Rough figures, taken from calculations and perturbed at random

HfO2 (Pca21), Mg on Hf's site next to Ta on Hf's site by approximate HSE06 (remark: the host may rearrange around Mg_Hf(0)) -> Eb for neutral defects (positive = bound) 3.48 eV